crystal, symmetry, system, method, remark, result
Re7MnB16, P-6m2, -, ML-DFT (r2SCAN), -, bulk modulus 330 GPa
interface between AgIr and a-HfSiO4, -, -, ML-DFT (r2SCAN), a learned potential made the glass; this method failed a lab check, gate electrode EWF 4.25 eV
SrCa7Ge16O40, Cm, "(101) surface, from the bulk band edges", ML-hybrid DFT (HSE06), -, ionisation energy 7.85 eV
"In0.4375Ga0.5625As0.25P0.75/CdS0.6875Te0.3125 heterostructure, coherently strained to (001)-oriented In0.25Al0.75As", -, -, ML-HSE06 + SOC, this method failed a lab check, valence band discontinuity ΔEv (positive if higher in In0.4375Ga0.5625As0.25P0.75) 0.11 eV
"tetragonal AlInP2(112) [zincblende (110)]/orthorhombic Sb2S3(101) heterointerface, coincidence cell 2", -, -, ML-r²SCAN+rVV10 with HSE06 band edges, -, valence band discontinuity ΔEv (positive if higher in AlInP2) 0.38 eV
2L-PbAs2Se4, -, -, ML-r²SCAN+rVV10, this method failed a lab check, separation work 0.323 J/m^2
KNa2Bi, P4_32_12, -, ML-r²SCAN+rVV10, -, shear modulus 9.8 GPa
Cr6MoO12, P21, -, ML-r²SCANh, -, clamped-ion dielectric permittivity ε(∞) 6.36
amorphous Co50Al25Hf15Ni10, -, -, ML-DFT (r2SCAN), a learned potential made the glass, energy of formation ΔEf -0.21 eV atom⁻¹
La8Cu7NiSn21Pd, P-3m1, -, ML-DFT (r2SCAN), -, E_f -0.53 eV atom⁻¹
CuCr2O3(OH), Pmn2_1, -, ML-hybrid DFT (HSE06), -, predicted electronic band gap 3.01 eV
Bi2Se2Te, Pnma, -, ML-r²SCAN+rVV10, -, "average lattice thermal conductivity κL at 300 K without isotope scattering (Boltzmann transport equation, r2SCAN) 0.81 W/mK"
SrScGe2Al2, P-3m1, -, ML-DFT (r2SCAN), -, bulk modulus 65 GPa
Zr4Cr4Si7, I4/mmm, (101) slab, ML-RPBE, -, hydrogen adsorption energy calculated with the RPBE functional -0.97 eV
interface between MgIr2 and c-BN(001), -, -, ML-r²SCAN with HSE06 band edges, this method failed a lab check, n-SBH 3.68 eV
MgAl2Se2O2, C2/m, -, ML-DFT (r2SCAN), without LO-TO splitting, top zone-centre optical mode 788 cm^-1